Estimates, from a fitted model

Columns: ML-estimated C33 [GPa]; ML-estimated formation enthalpy [eV/atom]; ML-estimated temperature of fusion [kelvins]; ML-estimated Debye θ [K]; ML-estimated mean atomic volume [Å³]
F$_2$ 11.0, -0.22, 78.0, 157, 15.15
InAsO$_4$ 157, -1.7, 1523, 395, 12.81
YbClO$_4$ 71, -1.5, 837, 277, 14.17
Be$_2$Si$_{0.98}$Ge$_{0.02}$O$_4$ 388, -3.1, 1992, 927, 8.81
Mg$_{0.063}$Hf$_{0.0019}$Zr$_{0.0611}$Al$_{0.874}$N 326, -1.6, 2291, 835, 10.84
Ca$_{10}$Ru$_3$PtO$_{18}$ 226, -2.5, 1917, 415, 12.57
Be$_2$Ge$_{0.99}$Sn$_{0.01}$O$_4$ 355, -2.6, 1919, 738, 9.37
Gd$_2$Hg 80, -0.42, 1326, 162, 28.2
MnC2 204, 0.30, 1454, 531, 10.23
Dy$_2$SeS$_2$ (P-3m1, #164) 114, -2.4, 1993, 261, 24.8
Ti$_{0.56}$Al$_{1.44}$ 221, -0.40, 1725, 655, 15.86
Mg$_{0.0336}$Zn$_{0.0224}$Hf$_{0.056}$Al$_{0.888}$N 339, -1.6, 2349, 804, 10.84
NbAs$_{0.05}$P$_{0.95}$ 287, -1.0, 2357, 557, 15.93
ZrO$_3$ 194, -2.9, 1828, 510, 11.56
Al43Ta4Tb6 187, -0.30, 1432, 423, 17.86
Al2ScRh2 (I4/mmm) 221, -1.0, 1841, 367, 15.74
LuPd$_2$O$_2$C 241, -1.5, 1552, 268, 12.98
TbCu3Si4 219, -0.37, 1381, 446, 15.26
LiSi$_6$ 135, -0.07, 1164, 581, 18.21
CeHf$_3$Ti$_9$ 155, -0.04, 1629, 257, 19.75
Ho0.92Tm0.08B4 (P4/mbm) 416, -0.58, 3028, 707, 10.08
SrSb$_5$H$_2$IO$_9$ 54, -1.5, 946, 221, 17.19
AgDySe$_2$ 81, -1.4, 1420, 201, 24.8
PrTa 123, 0.07, 1668, 168, 25.4
Sn$_{0.95}$Sb$_{0.05}$ 83, -0.04, 517, 186, 28.2
Tl$_3$PS$_3$ 35.4, -0.39, 641, 121, 26.1
Mg$_{0.99}$Mn$_{0.01}$O$_2$H$_2$ 48.8, -1.9, 1013, 576, 8.19
Fe$_5$P$_3$ 295, -0.48, 1475, 525, 11.44
RbNd$_4$AgSe$_2$O$_{11}$ 140, -2.5, 1480, 312, 15.71
O16Pb3S3Te2 69, -1.4, 959, 246, 14.22
Sr(HO)$_2$ 35.5, -2.0, 1016, 337, 11.96
Zn3TcI6Cl4 25.1, -0.8, 608, 132, 32.7